According to ML-r2SCAN+D4, the monoclinic CuP4I (0 1 0) surface (P2_1, monoclinic) has an ionization potential of 5.31 eV. At the ML-r2SCAN level, a single silicon impurity atom in hexagonal Ti (P6_3/mmc, hexagonal) shows a heat of solution from its element of -1.37 eV. According to ML-r2SCAN+rVV10 with HSE06 band edges, interstitial H in MgCdTeSe (R3m) (in the growth that favours it most) (remark: further charges may be stable) has a formation energy with Fermi level in mid gap of 1.86 eV. At the ML-DD-RSH-CAM level, Fe on Nb's site in Cu3NbO2Te2 (Cmm2) (remark: further charges may be stable) shows a transition level above valence band (0/-1) of 0.25 eV. At the ML-r2SCAN+rVV10 level, the BiCuS2(001)/BaCu2Se2(100) interface (remark: this method failed a lab check) shows a work of separation of 0.88 J/m². According to ML-r2SCAN, the orthorhombic Rb2Ta3AsO11 (0 2 1) surface (Pmmm, orthorhombic) has a surface energy of 0.87 J/m2. At the ML-r2SCAN with HSE06's shift level, amorphous Sb23As19Te58 (remark: a learned potential made the glass; this method failed a lab check) shows an estimated Tauc gap of 0.63 eV. According to ML-r2SCAN, tetragonal Mg6AgIn (P4/mmm, tetragonal) has a shear modulus of 23.1 GPa. According to ML-r2SCANh, orthorhombic BeGaP4 (F222, orthorhombic) has an electronic permittivity of 9.2. At the ML-r2SCAN with hybrid band edges level, amorphous Nd0.7Si0.3N1.1 on 4H-SiC (remark: a learned potential made the glass; this method failed a lab check; 4f levels left out) shows an electron barrier of -0.14 eV. At the ML-HSE06 level, the Mg_Ga defect in triclinic Ga4C2SeS (P-1, triclinic) (remark: further charges may be stable) shows a transition level above valence band (+1/0) of 0.21 eV. According to ML-r2SCAN with HSE06 band edges, a VPd2/GaN(10-10) stack (remark: this method failed a lab check) has an electron barrier of 0.87 eV.